Formula & Space group & Method & Maximum e$_{33}$ over all directions [C/m2] \\
\hline
RbVSn$_2$S$_7$ & C2, monoclinic & ML-r2SCAN+rVV10 and HSE06 & 0.5 \\